Crystal & Symmetry & Case & Functional & Remark & (1−/0) thermodynamic transition level above the valence band edge [eV] \\
\hline
BaIn$_{2}$Si$_{2}$O$_{7}$F$_{2}$ & No. 2 & Li$_{In}$ defect & ML-HSE06 & further charges may be stable & 1.02 \\
gittinsite (CaZrSi$_{2}$O$_{7}$) & - & Y$_{O}$ defect & ML-HSE06 & further charges may be stable & 5.37 \\
Mg$_{2}$Al$_{4}$Si$_{5}$S$_{18}$ & No. 66 & Mg$_{Al}$ defect & ML-r2SCAN with HSE06 band edges & further charges may be stable & 1.14 \\
MgZn$_{2}$N$_{2}$ & No. 164 & Li$_{Zn}$ defect & ML-r2SCAN with HSE06 band edges & further charges may be stable & 0.01 \\
NASICON-type RbSn$_{2}$(PO$_{4}$)$_{3}$ & - & F$_{O}$ defect & ML-r2SCAN with HSE06 band edges & further charges may be stable & 4.63 \\
SrMoO$_{4}$ & No. 88 & Nb$_{Mo}$ defect & ML-DD-RSH-CAM & further charges may be stable & 2.81 \\
BaSnO$_{3}$ & No. 221 & C$_{O}$ defect & ML-r2SCAN with HSE06 band edges & further charges may be stable & 2.68 \\
CoAs$_{3}$ & No. 204 & Ga$_{As}$ defect & ML-HSE06 & further charges may be stable & 0.02 \\
LaNaOS & P4/nmm & Y on La's site & ML-HSE06 & further charges may be stable & 4.13 \\
cubic HfV$_{2}$O$_{7}$ & No. 205 & Nb$_{Hf}$ defect & ML-r2SCAN with HSE06 band edges & further charges may be stable & 3.92 \\
AgTlS$_{2}$ & No. 33 & S$_{Tl}$ defect & ML-r2SCAN with HSE06 band edges & further charges may be stable & 0.66 \\
BiMgVO5 & P21/c & interstitial H & ML-r2SCAN with HSE06 band edges & further charges may be stable & 4.11 \\
Cd4S2SeTe & I-42m & N_Te defect & ML-r2SCAN+rVV10 with HSE06 band edges & further charges may be stable & 0.13 \\
BaSb$_{2}$F$_{12}$ & No. 2 & Ga$_{Sb}$ defect & ML-HSE06 & further charges may be stable & 2.56 \\
C$_{5}$H$_{5}$CuIN$_{3}$O & No. 15 & O$_{i}$ defect & ML-HSE06 & further charges may be stable & 0.94 \\
NaCu3Re6Te3S8 & R-3c & Na vacancy & ML-r2SCAN+rVV10 with HSE06 band edges & further charges may be stable & 0.09 \\